# Estimates from a network trained on simulations for materials that may not exist (not calculations)

When the InAs₁₋ₓPₓ (x = 0.375)/Cd₀.₉₃₇₅Mg₀.₀₆₂₅S₀.₉₃₇₅Se₀.₀₆₂₅ interface on In₀.₈₇₅Al₀.₁₂₅P(110) is calculated with ML-HSE06+SOC (remark: this method failed a lab check), the conduction band step from InAs₀.₆₂₅P₀.₃₇₅ to Cd₀.₉₃₇₅Mg₀.₀₆₂₅S₀.₉₃₇₅Se₀.₀₆₂₅ is 0.03 eV.

When CaInO₂Cl (C2/m, no. 12) is calculated with ML-r²SCAN, the estimated E_gap is 3.41 eV.

When Rb6LaHf2Sc9S22 (P21) is calculated with ML-r²SCAN+rVV10, the estimated E_gap is 1.93 eV.

We ran ML-r²SCAN on BaAuAs (P63/mmc) and found that its Drude plasma energy ħΩ_p is 0.80 eV.

When the (010) surface of ScSbTe4 (Cmc21) is calculated with ML-r²SCAN+rVV10, the surface energy γ is 0.17 J m-2.

We ran ML-r²SCAN on the (0001) surface of Tc₂Cu (P-3m1, no. 164) and found that its surface energy γ is 2.15 J m-2.

We ran ML-r²SCAN on the (Al_Pt + Pt_Al) defect complex in LaPtAl₃ (I4mm, no. 107) (charge: 0) and found that its total energy change on exchanging the positions of two nearby atoms is 0.64 eV.

When the Cd(0001)–monolayer GaTe interface is calculated with ML-r²SCAN+rVV10 with HSE06 band edges (remark: this method failed a lab check), the n-type Schottky barrier is 0.36 eV.

We ran ML-HSE06 on TaHf₂O₂N₃ (Cmcm, no. 63) and found that its estimated E_gap is 3.39 eV.

We ran ML-r²SCAN on a crystalline Zr₃ScC₄/a-HfSiO₄ stack (remark: a learned potential made the glass; this method failed a lab check) and found that its metal gate effective work function is 3.85 eV.

We ran ML-r²SCAN on Ga₂Sb₂Se₇S (P2₁/m, no. 11) (at 300 K) and found that its lattice contribution to thermal conductivity in the isotopically pure limit is 1.07 W/m·K.

We ran ML-r²SCAN on the (01-12) surface of Na₃Sc₃TiS₈ (R-3m, no. 166) and found that its E_vac − E_VBM is 5.75 eV.